Machine-learning estimates, not calculations

1. Be(0001) bonded to tungsten carbide-type MoC(10−11): ML-estimated r2SCAN+rVV10 (remark: this method has passed no lab check, and failed one on pairs that react) work of separation 3.95 J/m²
2. tetragonal Mo5Si3(110) on a cubic YbPd(110) substrate: ML-estimated r2SCAN+rVV10 work of separation 2.77 J/m²
3. tetragonal RuO2(110) on an orthorhombic YSi(010) substrate: ML-estimated r2SCAN+rVV10 work of separation 3.31 J/m²
4. cubic Nb(110) on a cubic NdZn(100) substrate: ML-estimated r2SCAN+rVV10 work of separation 2.94 J/m²
5. Fm-3m TbTe(100) on Pnma YF3(010): ML-estimated r2SCAN+rVV10 (remark: this method failed a lab check: work of separation) work of separation 0.49 J/m²
6. Pb(001) bonded to SiO2(101) (α-cristobalite type): ML-estimated r2SCAN+rVV10 (remark: this method failed a lab check: a work of adhesion's change between two substrates) work of separation 0.22 J/m²
7. P63/mmc WB2(0001) on P42/mnm TiO2(101): ML-estimated r2SCAN+rVV10 (remark: this method failed a lab check: work of separation) work of separation 2.85 J/m²
8. cubic Rh2P(100) on an orthorhombic Sr2Nb2O7(010) substrate: ML-estimated r2SCAN+rVV10 (remark: this method failed a lab check: work of separation) work of separation 1.18 J/m²